Rough figures, taken from calculations and perturbed at random.

For reference, the approximate r2SCAN+rVV10 with HSE06 band edges Schottky barrier to the conduction band for the layered boron nitride-type BN (0001)/In (101) interface is about 3.0 eV.
For a LaCu2/6H-SiC (000-1) stack (remark: this method failed its lab check), the Schottky barrier to the conduction band at the approximate r2SCAN with HSE06 band edges level of theory is 1.9 eV.
For the fcc Cu (111)/hexagonal BN (0001) interface (remark: this method failed a lab check: a barrier's change between two metals on one substrate), approximate r2SCAN+rVV10 with HSE06 band edges gives the Schottky barrier to the conduction band as about 3.5 eV.
What does approximate r2SCAN+rVV10 with HSE06 band edges give for the Schottky barrier to the conduction band of the cubic YPd3 (110)/cubic ZrOS (110) interface (remark: this method failed a lab check: a barrier's change between two metals on one substrate)? about 1.0 eV.
For the Schottky barrier to the conduction band of the cubic TiW (100) [bcc (100)]/orthorhombic ScAlN2 (010) [wurtzite (10-10)] interface (remark: this method failed a lab check: a barrier's change between two metals on one substrate), approximate r2SCAN+rVV10 with HSE06 band edges yields about 1.23 eV.
For the Schottky barrier to the conduction band of the tetragonal Mo5Si3 (110)/rhombohedral MgAl2Se4 (0001) interface (remark: this method failed a lab check: a barrier's change between two metals on one substrate), approximate r2SCAN+rVV10 with HSE06 band edges yields 0.55 eV.
The approximate r2SCAN with HSE06 band edges functional places the Schottky barrier to the conduction band for a HfRh/SiGe (001) stack (remark: this method failed its lab check) at about 0.3 eV.
For a MnSi/ZnO (0001) stack (remark: this method failed its lab check), the Schottky barrier to the conduction band at the approximate r2SCAN with HSE06 band edges level of theory is about -0.39 eV.
We consider the BaO-terminated BaTiO3 (001)/Ni (111) interface (remark: the interface didn't stay intact), for which the approximate r2SCAN+rVV10 with HSE06 band edges Schottky barrier to the conduction band is 2.1 eV.
Evaluating the Schottky barrier to the conduction band for Au on 3C-SiC(001) (remark: this method failed its lab check) with approximate r2SCAN with HSE06 band edges gives 0.1 eV.
Method: approximate r2SCAN with HSE06 band edges; property: Schottky barrier to the conduction band; structure: Nb6C5 on InP(110) (remark: this method failed its lab check); value: about 0.04 eV.
